Crystal & Theory & Remark & Energy of formation from the elements [eV per atom] \\
\hline
glassy Y0.92Ga0.08O1.5 & ML-r²SCAN+rVV10 & a learned potential made the glass & -3.7 \\